Rough figures, taken from calculations and perturbed at random.

The approximate r2SCAN (VASP, relaxed, k points: 4) prediction for the segregation energy from the bulk of silicon contacted by amorphous Co$_{0.50}$Si$_{0.50}$ (sample 3) with P in place of Si at site 1 of plane 3 (4 neighboring Si atoms) is about -0.71 eV.
We report the approximate r2SCAN metastable transition level above valence band (0/-1) for the C–Sn complex (C$_{\mathrm{O}}$–Sn$_{\mathrm{Hf}}$) in monoclinic HfO$_{2}$ as 2.1 eV.
System: substitutional Al on Si site 2 (3 Ge and 1 Si neighbors) in layer 2 of the a-Ti$_{0.50}$(Si,Ge)0.50/Si$_{0.5}$Ge$_{0.5}$ interface (sample 11); functional: approximate r2SCAN (Ansatz, unrelaxed); segregation energy from the bulk: about -0.3 eV.
The transition level below conduction band (+6/+5) for N on O's site next to P on Si's site in ZrSiO4 (I41/amd) (remark: N_O–P_Si(+6) may not be converged; N_O–P_Si(+5) may not be converged; the host may rearrange around N_O–P_Si(+5)), according to approximate HSE06, is about 5.5 eV.
Evaluating the metastable transition level below conduction band (-3/-4) for N on O's site next to Si on Hf's site in HfO2 (Pca21) (remark: some electrons of N_O–Si_Hf(-3) may be the host's own) with approximate HSE06 gives about -0.33 eV.
With exchange and correlation described by approximate r2SCAN, the top of the highest hop in which the guest moves for vacancy-assisted diffusion of substitutional Nb on Zr sites in rock-salt ZrN (#225) is 4.11 eV.
